# Neural-network predictions for real and hypothetical materials (not simulated directly)

When ordered Sr0.25Ca0.75S in Cmmm is calculated with ML-r²SCAN (remark: without LO-TO splitting), the top zone-centre optical mode is 287 cm-1.

When Fe incorporated on the Tl sublattice (Fe_Tl) in TlAsS2 in Cc is calculated with an ML model of the study of a defect (r²SCAN, against HSE06's band edges) (remark: further charges may be stable), the E_form (mid-gap Fermi level, growth conditions favoring the defect) is 1.37 eV.

When the (111) surface of Lu3InO6 in Ia-3 (from the bulk band edges) is calculated with ML-HSE06, the VBM depth below vacuum is 6.98 eV.

When C36H16N4O2 in P-1 is calculated with ML-r²SCAN+rVV10, the electron effective mass m* is 3.6 mₑ.